Surrogate-model predictions

{"formula": "cubic Ge(100)/tetragonal LaOCl(001) interface", "xc": "ML-r2SCAN+rVV10", "interfacial work of separation [J/m2]": 0.4}
{"formula": "cubic Nb3Ge(100)/W(100) [Im-3m] interface", "xc": "ML-r2SCAN+rVV10", "interfacial work of separation [J/m2]": 5.7}
{"formula": "cubic PaAs(100)/cubic Y2C3(110) interface", "xc": "ML-r2SCAN+rVV10", "interfacial work of separation [J/m2]": 1.77}
{"formula": "rhombohedral TeO3(01-12)/orthorhombic Rh2O3(001) interface", "xc": "ML-r2SCAN+rVV10", "interfacial work of separation [J/m2]": 2.38}
{"formula": "hexagonal Tc(0001)/rhombohedral KHoS2(0001) interface", "xc": "ML-r2SCAN+rVV10", "remark": "this method failed a lab check: work of separation", "interfacial work of separation [J/m2]": 0.4}
{"formula": "C2/c SrAl4O7(100) on P312 SrGeTeO6(11-20)", "xc": "ML-r2SCAN+rVV10", "interfacial work of separation [J/m2]": 1.66}
{"formula": "Fd-3m LaMg2(111) on P4/mmm TiAl(001)", "xc": "ML-r2SCAN+rVV10", "interfacial work of separation [J/m2]": 2.6}
{"formula": "hexagonal Ru(10-10)/monoclinic BiO2(100) interface", "xc": "ML-r2SCAN+rVV10", "remark": "this method failed a lab check: work of separation", "interfacial work of separation [J/m2]": 2.23}
{"formula": "P63/mmc Cd(10-10) on Cm InGa3N4(010) [wurtzite (11-20)]", "xc": "ML-r2SCAN+rVV10", "remark": "this method failed a lab check: work of separation", "interfacial work of separation [J/m2]": 1.27}
{"formula": "hexagonal CoSn(0001)/cubic HfPdSn(110) interface", "xc": "ML-r2SCAN+rVV10", "remark": "this method failed a lab check: work of separation", "interfacial work of separation [J/m2]": 3.39}
{"formula": "orthorhombic CaAg(010)/trigonal La2O3(01-11) interface", "xc": "ML-r2SCAN+rVV10", "remark": "this method failed a lab check: work of separation", "interfacial work of separation [J/m2]": 0.89}
{"formula": "Im-3m Fe(111) on Fm-3m AcH2(111)", "xc": "ML-r2SCAN+rVV10", "interfacial work of separation [J/m2]": 2.8}
{"formula": "SiO2(100) [P41212]/orthorhombic GeAsSe(001) interface", "xc": "ML-r2SCAN+rVV10", "interfacial work of separation [J/m2]": 0.14}
{"formula": "La(111) on top of CrB-type TaB(101)", "xc": "ML-r2SCAN+rVV10", "remark": "this method has passed no lab check, and failed one on pairs that react", "interfacial work of separation [J/m2]": 2.99}
{"formula": "P63/mmc Re(0001) on I4/mcm Ni2B(101)", "xc": "ML-r2SCAN+rVV10", "interfacial work of separation [J/m2]": 5.15}
{"formula": "cubic YPtSb(100)/cubic MgSe2(100) interface", "xc": "ML-r2SCAN+rVV10", "interfacial work of separation [J/m2]": 1.24}